BaPt2Pb2; ML-estimated characteristic Debye temperature; 150 K

Rb0.6K0.4InSnS4 has an ML-estimated fundamental band gap of approximately 2.3 electronvolts.

LiLuSe2 (P63/mmc) has an ML-estimated energy gap of approximately 3.2 electron volts.

We take the ML-estimated melting point of Al3Li3S7Zn to be 1275 K.

For the model, RbZn2BS3Br2 gets an ML-estimated band gap of 5.17 eV.

Among its properties, Cs2Ca4Dy2As2S5 has an ML-estimated highest phonon frequency of 284 cm⁻¹.

Moreover, Mg3Ge2O4 has an ML-estimated volume modulus of 90 GPa.

Ba2InSbS0.15Se4.85 is characterized by a room-temperature ML-estimated bandgap of 2.01 electron volts.